ML estimates for known or invented materials:

* SmLiTe2 (R-3m): ML-r2SCAN+rVV10 effective mass (holes) 0.57 m0
* Bi8Cu14InNb6Sr35(1 1 0) surface (I-43m): ML-r2SCAN+rVV10 workfunction 2.68 eV
* HgC8F15 (P-1): ML-r2SCAN and HSE06 static dielectric constant ε0 3.72
* Ir(001)–LaPO4(001) interface: ML-r2SCAN+rVV10 (remark: this method failed a lab check) ideal work of separation 1.07 J/m2
* Zr32C31(1 1 1) surface (Pm-3m): ML-r2SCAN workfunction 3.76 eV
* rhombohedral NaHF2(11-20) on cubic Rb2S(111): ML-r2SCAN+rVV10 (remark: this method failed a lab check) ideal work of separation 0.30 J/m2
* HfRh3/Ge(001) stack: ML-r2SCAN with HSE06 band edges (remark: this method failed a lab check) Schottky barrier height for electrons 0.59 eV
* Rh3PtSi2 (P2/m): ML-r2SCAN heat of formation -0.74 eV/atom
* TaEuCa2O6 (P1): ML-r2SCAN bulk modulus B0 138 GPa
* CuZrTe2 (R-3m): ML-r2SCAN+rVV10 predicted E_gap 0.00 eV
* Ru3Mn(0 0 1) surface (Pmma): ML-r2SCAN surface energy γ 2.47 J/m2
* BaMgAl3 (I-4m2): ML-r2SCAN heat of formation -0.24 eV/atom
* SrBrF (strontium fluorobromide) (P4/nmm): ML-r2SCAN static dielectric constant ε0 8.1
* Nb2SmO5N (P21/c): ML-HSE06 (remark: 4f levels left out) predicted E_gap 3.64 eV
* MgSrBaSe3 (P-1): ML-r2SCAN+rVV10 (remark: without LO-TO splitting) highest optical phonon frequency at Γ 311 cm-1
* rhombohedral Bi2Se3(0001) on cubic TiCoSb(110): ML-r2SCAN+rVV10 with HSE06 band edges valence band lineup (Bi2Se3 measured from TiCoSb) -0.23 eV
* SnNi2Zn2Ge (P4/nmm): ML-r2SCAN bulk modulus B0 114 GPa
* CePtRa2O6 (R-3c): ML-r2SCAN electron effective mass m* 27.6 m0
* RuInCd2O6 (Fm-3m): ML-r2SCAN and HSE06 static dielectric constant ε0 33.2
* Sn4Se3Te (Pmn21): ML-r2SCAN+rVV10 effective mass (holes) 0.203 m0
* LiYS4 (P4/nbm), Se on S's site, in the growth that favours it most: ML-r2SCAN+rVV10 with HSE06 band edges (remark: further charges may be stable) defect formation energy with EF halfway between the VBM and CBM 0.29 eV
* Ga2BaB2O7 (Cmcm): ML-r2SCAN (remark: without LO-TO splitting) highest optical phonon frequency at Γ 1352 cm-1
* InGaAlAs3 (Imm2), Al on Ga's site, in the growth that favours it most: ML-r2SCAN+rVV10 with HSE06 band edges (remark: further charges may be stable) defect formation energy with EF halfway between the VBM and CBM -0.04 eV
* Nb3HfGd4Ge4 (P2/m): ML-PBEsol shear modulus of elasticity 54 GPa
* CeMg2Ni9 (R-3m), (01-15) surface: ML-r2SCAN+rVV10 surface energy γ 2.17 J/m2
* ScNi3Zn2 (P6/mmm), (11-24) surface: ML-r2SCAN workfunction 4.19 eV
* CaMgSi (calcium magnesium silicide) (Pnma), chromium atom occupying a silicon lattice site: ML-HSE06 (remark: further charges may be stable) donor level (+1/0) above Ev 0.01 eV
* CuB2O4 (copper metaborate) (Imma): ML-r2SCAN (remark: without LO-TO splitting) highest optical phonon frequency at Γ 1221 cm-1
* SnCu2SrSe (P4/nmm): ML-r2SCAN free-carrier plasma frequency 4.14 eV
* Ru3GaCrAl (Cmmm): ML-r2SCAN free-carrier plasma frequency 3.59 eV
* NiScSi (R-3m): ML-r2SCAN bulk modulus B0 132 GPa
* MgAgCsBr4 (P21/m): ML-r2SCAN+rVV10 electron effective mass m* 0.37 m0